# Surrogate-model predictions for known or invented materials

| crystal | space group | system | theory | specific surface energy [J m-2] |
|---|---|---|---|---|
| Sc₅Zn₂Te(102) | #140 | - | ML-r²SCAN | 1.19 |
| LiIn₂Al₂Sb₃Te₂(112) | #119 | - | ML-r2SCAN+rVV10 | 0.57 |
| NbZn₂Ga(112) | #131 | - | ML-r²SCAN | 1.83 |
| LaAlSi(110) | #109 | - | ML-r²SCAN | 1.15 |
| Sr₃SeF₃(0001) | #148 | - | ML-r²SCAN | 0.39 |
| Y8BeGa10Si4Ge | I4mm | (112) surface | ML-r²SCAN | 1.04 |
| RbBaHfTaO₆(021) | #63 | - | ML-r²SCAN | 1.03 |
| CaPtBi(111) | #216 | - | ML-r²SCAN | 0.75 |